Predictions of a model fitted to DFT for known or invented materials (not calculations).

## glassy Al<sub>0.48</sub>Mg<sub>0.36</sub>Si<sub>0.16</sub>O<sub>1.4</sub>
ML-r²SCAN results
remark: a learned potential made the glass
estimated bandgap with tail states: 3.96 eV

## glassy La<sub>0.42</sub>Ta<sub>0.3</sub>Si<sub>0.28</sub>O<sub>1.94</sub>
ML-r²SCAN results
remark: a learned potential made the glass
estimated bandgap with tail states: 4.17 eV

## glassy Si<sub>0.1</sub>Sb<sub>0.27</sub>S<sub>0.63</sub>
ML-r2SCAN+D3 results
remark: a learned potential made the glass
estimated band gap (tail states excluded): 2.09 eV

## amorphous Si47Al31Mg22 oxide
ML-r²SCAN results
remark: a learned potential made the glass
estimated bandgap with tail states: 4.34 eV